Task: estimate the ML-HSE06 result for Zn2SiO4 (I-42d).
Answer: formation enthalpy -2.15 eV atom⁻¹